Machine-learning estimates, not calculations

I4/mcm Hf2Ge(101) on R-3m RbPrSe2(10-14) by ML-estimated r2SCAN+rVV10 (remark: this method failed a lab check: work of separation) -> work of separation per unit area 1.1 J/m2
tetragonal CuInSe2(101)/tetragonal Ba2HfS4(110) interface by ML-estimated r2SCAN+rVV10 -> work of separation per unit area 0.65 J/m2
I4/mcm Hf2Ge(101) on I4/mmm CaO2(001) by ML-estimated r2SCAN+rVV10 (remark: this method failed a lab check: work of separation) -> work of separation per unit area 8.22 J/m2
TiAl(101) bonded to WSi2(001) by ML-estimated r2SCAN+rVV10 (remark: this method has passed no lab check, and failed one on pairs that react) -> interface separation energy 3.61 J/m2
cubic LaSn3(110)/cubic Mg2Sn(110) interface by ML-estimated r2SCAN+rVV10 (remark: this method failed a lab check: work of separation) -> work of separation per unit area 1.3 J/m2
hexagonal NbN(10-10)/cubic ScPd3(100) interface by ML-estimated r2SCAN+rVV10 -> work of separation per unit area 3.13 J/m2
cementite-type Cr3C(010)/cubic YIr2(110) interface by ML-estimated r2SCAN+rVV10 -> work of separation per unit area 5.35 J/m2
monoclinic Co2Al9(101)/hexagonal ZrB2(0001) interface by ML-estimated r2SCAN+rVV10 -> work of separation per unit area 4.18 J/m2
tetragonal PrOBr(001)/hexagonal PrBr3(10-11) interface by ML-estimated r2SCAN+rVV10 -> work of separation per unit area 0.27 J/m2
hexagonal Zn(0001)/cubic SrTl(110) interface by ML-estimated r2SCAN+rVV10 -> work of separation per unit area 1.32 J/m2
CaCu5-type YCo5(0001)/cubic Rb2Se(111) interface by ML-estimated r2SCAN+rVV10 (remark: this method failed a lab check: work of separation) -> work of separation per unit area 0.74 J/m2
hcp Lu(0001)/rhombohedral RbDyO2(0001) interface by ML-estimated r2SCAN+rVV10 (remark: this method failed a lab check: work of separation) -> work of separation per unit area 0.32 J/m2